Machine-learning estimates, not calculations

1. β′-NbRu(101) on hexagonal NbN(101̄0): ML-r2SCAN+rVV10 work of separation W_sep 3.61 J/m²
2. cubic PtAl(100) on cubic Si(100): ML-r2SCAN+rVV10 (remark: this method failed a lab check: work of separation) work of separation W_sep 2.18 J/m²
3. tetragonal HfSiS(001) on bcc V(110): ML-r2SCAN+rVV10 work of separation W_sep 3.09 J/m²
4. antiperovskite Ti₃AlN(110) on cubic Mo₃Si(110): ML-r2SCAN+rVV10 work of separation W_sep 5.55 J/m²
5. tetragonal AgLaOS(102) on cubic GeTe(110): ML-r2SCAN+rVV10 work of separation W_sep 0.62 J/m²
6. R-3m Bi(01-12) on Pnma SrCO3(101): ML-r2SCAN+rVV10 (remark: this method failed a lab check: work of separation) work of separation W_sep 0.24 J/m²
7. MgO(001) with an Ir(111) overlayer: ML-r2SCAN+rVV10 (remark: this method failed a lab check: a work of adhesion's change between two substrates) work of separation W_sep 1 J/m²
8. C49 ZrSi₂(010) on cubic C(110): ML-r2SCAN+rVV10 (remark: this method failed a lab check: work of separation) work of separation W_sep 4.44 J/m²